Estimates, from a fitted model

# ML-estimated hardness [GPa]; ML-estimated linear expansion coefficient [10⁻⁶/K]; ML-estimated heat of formation [eV atom⁻¹]; ML-estimated modulus of compression [GPa]; ML-estimated θ_D [K]
K<sub>2</sub>ZnGe: 1.16, 32.2, -0.21, 18.5, 200
Ir<sub>2</sub>S: 6.5, 5.8, -0.11, 224, 300
Yb<sub>2</sub>GaN: 4.51, 14.6, -1.03, 84, 270
Ba<sub>3</sub>Ga<sub>6</sub>Sn<sub>4</sub>Se<sub>19</sub>: 3.23, 11.1, -0.97, 32.0, 200
GeFeMnGa: 4.71, 16.5, -0.19, 116, 380
V<sub>17</sub>Si<sub>31</sub>: 12.1, 10.1, -0.39, 168, 780
Ta<sub>0.9</sub>Ga<sub>0.1</sub>C<sub>0.94</sub>: 24.8, 7.4, -0.67, 311, 550
CrMnYCoNi: 4.90, 12.3, -0.20, 108, 320
Ti<sub>3</sub>N<sub>0.88</sub>O<sub>0.2</sub>: 8.5, 8.4, -1.17, 167, 490
Li<sub>3</sub>SbO<sub>3</sub>: 3.39, 18.7, -1.97, 41.3, 380
Co<sub>0.93</sub>Pt<sub>0.07</sub>: 2.42, 12.2, -0.02, 191, 420
YbCo<sub>2</sub>Ge<sub>2</sub>: 6.3, 12.5, -0.55, 116, 310
Al<sub>7</sub>Fe<sub>6</sub>: 5.3, 13.3, -0.27, 150, 560
Sr<sub>3</sub>Rh<sub>2</sub>O<sub>6</sub>: 7.6, 11.1, -2.20, 139, 370
VTaNbON: 11.7, 6.8, -1.45, 254, 440
MgCr<sub>2</sub>Te<sub>4</sub> [C2/m, monoclinic]: 2.48, 9.7, -0.58, 53, 210